{"formula": "trigonal Ni₆P₂Si₉", "sg": "P-31m", "xc": "ML-PBE0", "estimated band gap [eV]": 0.1}
{"formula": "trigonal CsPbScBr₆", "sg": "P312", "xc": "ML-HSE06 hybrid DFT", "estimated band gap [eV]": 4.3}